Estimates for ideal, clean interfaces

compound & functional & remark & ideal work of separation [J/m^2] \\
\hline
face-centered cubic Al(100)/tetragonal Ba₃In₂O₆(001) interface & estimated r²SCAN+rVV10 & this method failed a lab check: work of separation & 1.3 \\
Pm-3m Ti3InN(100) on I4/mmm WSi2(001) & estimated r²SCAN+rVV10 & - & 3.5 \\
film of Cd(0001) on Mo-terminated A15-type Mo₃Si(001) & estimated r²SCAN+rVV10 & this method has passed no lab check, and failed one on pairs that react & 2.2 \\
film of CuZn(110) on berlinite-type GaPO₄(011̄2) & estimated r²SCAN+rVV10 & this method failed a lab check: a work of adhesion's change between two substrates & 0.8 \\
orthorhombic Sb₂S₃(101)/tetragonal Si₃Ge(110) [diamond structure (100)] interface & estimated r²SCAN+rVV10 & - & 0.8 \\
monoclinic TaAs₂(101̄)/MgCu2-type YNi₂(111) interface & estimated r²SCAN+rVV10 & - & 2.8 \\
CsCl-type TiTc(111)/cubic PtSn₂(111) interface & estimated r²SCAN+rVV10 & - & 4.1 \\
P-4m2 InGaP2(100) [zincblende (110)] on P-3m1 CaMg2Sb2(0001) & estimated r²SCAN+rVV10 & - & 0.9 \\